Properties predicted by machine learning for known or invented materials.

NiRh2B2 (C2/c) was studied in ML-r2SCAN, where its ρ(300 K) equals 29 μΩ cm. Ca2Zn6Cu2Sn4Mo (P4/mbm) was studied in ML-r2SCAN, where its ρ(300 K) equals 43 μΩ cm. Within ML-PBEsol with spin–orbit coupling, hexagonal CoInLa (#189) is found to have a ρ(300 K) of 138 μΩ cm. cubic lanthanum difluoride (#225) was studied in ML-r2SCAN, where its ρ(300 K) equals 51 μΩ cm.